Approximate values from a learned model for materials that may not exist.

Q: What does ML-r2SCAN meta-GGA give for GdThTe6 (Amm2, no. 38)?
A: The energy advantage of parallel spin alignment over the best alternative arrangement is -1 meV per magnetic atom.

Q: What does ML-r2SCAN+U give for ZnNi3FeRuO8 (R3m, no. 160)?
A: The energy advantage of parallel spin alignment over the best alternative arrangement is -140 meV per magnetic atom.